Machine-learning estimates, not calculations

crystal  symmetry  system  functional  remark  result
4H-SiC  #186  complex of a substitutional Se impurity at the Si site and a substitutional vanadium impurity at the Si site  estimated HSE06  shallow levels aren't counted  (3+/2+) defect level above the top of the valence band 0.13 eV
zinc-blende CdTe  -  F on Te's site next to Nb on Cd's site  estimated HSE06  -  binding energy (positive if they attract) (Fermi level at mid-gap) -0.01 eV
Al2O3  C2/m  Se migration by the interstitial mechanism, θ-phase, charge -2  ML-HSE06  -  rate-limiting migration barrier 0.93 eV
monoclinic ZrO2  P21/c  substitutional Sc on the Zr sublattice beside Cd at a Zr site  ML-estimated HSE06  -  energy released by the reaction Cd_Zr(-2) + Sc_Zr(-1) → Cd_Zr–Sc_Zr(-3) -0.27 eV
Cu2O  Pn-3m  Na_i interstitial beside substitutional Sn on the Cu sublattice  ML-estimated HSE06  -  binding energy (positive if they attract) (Sn_Cu(0) + Na_i(+1) → Sn_Cu–Na_i(+1)) 0.07 eV
SnO  -  H_i [-1], tetragonal  estimated r2SCAN  -  energy barrier for diffusion (excluding formation) 0.49 eV
α-quartz SiO2  -  interstitial C next to interstitial F  ML-estimated HSE06  shallow levels aren't counted  ε(0/-1) referenced to the valence band edge 4.89 eV
Si-I  -  Pt_Si-Mn_i complex  ML-HSE06  -  binding energy for E_F pinned at mid-gap 1.27 eV
zinc-blende BAs  -  Al_B-Zr_B pair  ML-estimated HSE06  -  complex binding energy for total charge +1 -0.04 eV
InGaZnO4  -  +3 state of Lu in interstitial configuration, ordered crystalline  ML-predicted r2SCAN  -  energy barrier for diffusion (excluding formation) 1.55 eV
monoclinic Ga2O3  -  nearest-neighbor pair of molybdenum at a gallium site and substitutional iron on the gallium sublattice  ML-estimated HSE06  shallow levels aren't counted  transition level above valence band (0/-1) 3.84 eV
rutile TiO2  P42/mnm  Sr_Ti-V_Ti complex  ML-estimated HSE06  shallow levels aren't counted  transition level above valence band (-4/-6) 1.35 eV
GaSb  -  Ca_Ga-V_Ga pair [-4], zinc-blende  ML-r2SCAN  -  migration barrier 2.15 eV
diamond  -  substitutional tin on the carbon sublattice next to a copper interstitial  ML-estimated HSE06  -  defect-pair binding energy for Sn_C(0) + Cu_i(-1) → Sn_C–Cu_i(-1) 0.58 eV
h-BN  -  substitutional beryllium on the boron sublattice next to manganese substituting for boron  estimated HSE06  shallow levels aren't counted  -1/-2 level, VBM-referenced 4.28 eV
wurtzite gallium nitride  P6_3mc  vanadium interstitial adjacent to a vanadium interstitial  ML-predicted HSE06  -  complex binding energy for (vanadium_i-vanadium_i)⁺¹ from vanadium_i⁰ + vanadium_i⁺¹ (positive if bound) 1.53 eV
SiGe, ordered as zinc blende (the real alloy is random)  -  Sn-on-Ge substitution with Ni occupying one Si site as its nearest neighbour  ML-HSE06  -  E_B (neutral) 0.26 eV
wurtzite AlN  -  Mg on the Al sublattice and As substituting for N on neighbouring sites  surrogate HSE06  -  energy lowering upon pairing, As_N(+1) + Mg_Al(-1) → As_N–Mg_Al(0) 0.9 eV
LiTaO3  R3c  diffusing As interstitials [+5], rhombohedral  estimated r2SCAN  -  migration barrier 2.42 eV
bixbyite In2O3  Ia-3  Al_In substitutional defect as a nearest neighbour of the Li interstitial  ML-HSE06  -  binding energy, neutral complex from neutral partners 0.2 eV
wurtzite ZnO  P63mc  In_Zn substitutional defect directly beside C substituting for O  ML-estimated HSE06  shallow levels aren't counted  +3/+1 level relative to the VBM 0.3 eV
Hf0.5Zr0.5O2 in hafnia's polar orthorhombic form, with Hf and Zr in alternate (001) planes  -  substitutional iron on the zirconium sublattice beside substitutional fluorine on the oxygen sublattice  ML-HSE06  -  fixed-charge binding energy for F_O(+1) + Fe_Zr(+1) → F_O–Fe_Zr(+2) -0.05 eV
monoclinic HfO2  P21/c  P on O's site next to Sn on Hf's site  ML-predicted HSE06  shallow levels aren't counted  transition level above valence band (+7/+5) 0.91 eV
GeO2  P3121  Pt migration by the interstitial mechanism, α-quartz, charge +1  surrogate r2SCAN  -  activation energy for migration 0.72 eV